Estimated by a model fitted to DFT

With surrogate HSE06, we obtain for B on Si's site next to Cd on C's site in 4H-SiC (P63mc) (remark: shallow levels aren't counted) a transition level ε(+/0) measured down from the CBM of 2.2 eV. With ML-HSE06, we obtain for interstitial N diffusion in monoclinic hafnium dioxide (P21/c, no. 14) (1+ charge state) a migration barrier of 2.61 eV.